Output of a DFT surrogate for possibly hypothetical materials (not simulated directly).

When Pbcn AlTaO4(010) on Fm-3m PbS(111) is calculated with ML-r2SCAN+rVV10 with HSE06 band edges, the valence band discontinuity ΔE$_{v}$ (positive if higher in AlTaO$_{4}$) is -3.45 eV.
When rhombohedral RbKH$_{2}$ (R-3m, no. 166) is calculated with ML-r²SCAN, the static dielectric constant ε$_{0}$ is 7.4.